Estimates, from a fitted model

compound | ML-estimated thermal conductivity [W/(m K)]
Ca3Tl2H6SO8F8 (C2/c): 0.96
Cs₃F₇Sn: 0.80
HgSe₀.₉₉Te₀.₀₁: 1.25
S₃YYb: 1.80
La₀.₀₁Sr₁.₉₉Nb₂O₇: 1.35
Cu₉Mo₂O₂₄Yb₆: 2.40
lanthanum gallium garnet: 4.62
MnS₀.₄O₁.₆: 2.61
Er2Ge2S7 (C2/m): 1.74
TaNb₀.₁₆₂N₀.₆₄₈O₀.₁₃: 15.4
Rb3LaYbAg9S9: 0.451
Ca6Na9Sb10Y3: 1.60
CeCoSb3: 1.67
BiIPbSe₃Sr: 0.489
GdAgSe₁.₉O₀.₁: 0.73
PdSe₃Sn: 3.23